At the ML-r²SCAN level, the (1-20) surface of Ni4Ge7 (nickel germanide) [#2] shows a work function Φ of 4.64 eV. According to ML-r2SCAN+rVV10 with HSE06 band edges, a tetragonal NbP (103)/orthorhombic SrZnO2 (001) stack (remark: this method failed a lab check) has a barrier height ΦBn of 0.71 eV.